# Predictions of a model fitted to DFT for known or invented materials (not simulated directly)

Q: What does ML-r2SCAN give for BaSrZn2F8 (No. 82)?
A: The electronic polarisability is 12.8 Å³ per formula unit.

Task: estimate the ML-HSE06 result for BaNb2O3(PO4)2 (R-3c).
Answer: electronic polarisability 25.7 Å³ per formula unit

Q: What does ML-r2SCAN and r2SCAN+rVV10 give for Sr2SiS4 (No. 62)?
A: The electronic polarisability is 22.4 Å³ per formula unit.

Q: What does ML-r2SCAN and r2SCAN+rVV10 give for Bi3ScS6 (No. 11)?
A: The electronic polarisability is 45.5 Å³ per formula unit.

Q: What does ML-r2SCAN+U and HSE06 give for CaGaMnNbO6 (No. 7)?
A: The electronic polarisability is 14.6 Å³ per formula unit.

Q: What does ML-HSE06 give for Ca2Zr3O8 (No. 12)?
A: The electronic polarisability is 19.9 Å³ per formula unit.

Q: What does ML-HSE06 give for Sr2SbInS5 (No. 36)?
A: The electronic polarisability is 34.8 Å³ per formula unit.

Task: estimate the ML-r2SCAN result for Sc2ZnO4 (No. 62).
Answer: electronic polarisability 10.0 Å³ per formula unit

Q: What does ML-HSE06 give for K3LiHf2S6 (C2/m)?
A: The electronic polarisability is 36.7 Å³ per formula unit.

Q: What does ML-HSE06 give for AlOCl (No. 59)?
A: The electronic polarisability is 4.08 Å³ per formula unit.

Q: What does ML-HSE06 give for SrMgAsF (No. 129)?
A: The electronic polarisability is 11.6 Å³ per formula unit.

Task: estimate the ML-r2SCAN and r2SCAN+rVV10 result for Na2ZnSiSe4 (No. 121).
Answer: electronic polarisability 25.2 Å³ per formula unit

Q: What does ML-HSE06 give for MnSc2WO8 (No. 65)?
A: The electronic polarisability is 19.3 Å³ per formula unit.

Task: estimate the ML-r2SCAN result for RbBe2AlTe2O5F6 (No. 155).
Answer: electronic polarisability 19.2 Å³ per formula unit

Task: estimate the ML-r2SCAN and r2SCAN+rVV10 result for Ba2SiTe4 (No. 40).
Answer: electronic polarisability 41.8 Å³ per formula unit

Q: What does ML-r2SCAN give for MgHfTe3 (No. 148)?
A: The electronic polarisability is 28.0 Å³ per formula unit.

Q: What does ML-r2SCAN give for La4SiSe2O6 (P1)?
A: The electronic polarisability is 33.2 Å³ per formula unit.

Task: estimate the ML-r2SCAN+U and HSE06 result for HoCoB5O10 (No. 14).
Answer: electronic polarisability 15.1 Å³ per formula unit

Q: What does ML-r2SCAN give for BaZrV2O8 (P-3m1)?
A: The electronic polarisability is 22.3 Å³ per formula unit.

Q: What does ML-HSE06 give for Ba3Be2SiSe10 (No. 1)?
A: The electronic polarisability is 59.0 Å³ per formula unit.

Task: estimate the ML-HSE06 result for ZnSnO3 (No. 35).
Answer: electronic polarisability 6.7 Å³ per formula unit

Task: estimate the ML-HSE06 result for CaNb2O3(PO4)2 (No. 167).
Answer: electronic polarisability 24.7 Å³ per formula unit

Q: What does ML-HSE06 give for Mg2In2Te4S (No. 164)?
A: The electronic polarisability is 44.2 Å³ per formula unit.

Task: estimate the ML-HSE06 result for NF3 (No. 161).
Answer: electronic polarisability 2.92 Å³ per formula unit

Q: What does ML-HSE06 give for Sr6Ta3AlIn2O18 (No. 87)?
A: The electronic polarisability is 42.0 Å³ per formula unit.

Task: estimate the ML-r2SCAN result for Sr(ClO4)2 (No. 14).
Answer: electronic polarisability 11.6 Å³ per formula unit

Task: estimate the ML-HSE06 result for Y2AlFeRh2F18 (No. 2).
Answer: electronic polarisability 24.5 Å³ per formula unit

Task: estimate the ML-HSE06 result for Mg2Fe2O5 (No. 74).
Answer: electronic polarisability 11.5 Å³ per formula unit

Q: What does ML-r2SCAN give for LiAgGa2O4 (P-3m1)?
A: The electronic polarisability is 11.2 Å³ per formula unit.

Q: What does ML-HSE06 give for AgSnVS5 (No. 15)?
A: The electronic polarisability is 30.4 Å³ per formula unit.

Q: What does ML-HSE06 give for KV(SO4)2 (R-3)?
A: The electronic polarisability is 13.3 Å³ per formula unit.

Q: What does ML-r2SCAN and r2SCAN+rVV10 give for BiSb7Se12 (No. 12)?
A: The electronic polarisability is 85 Å³ per formula unit.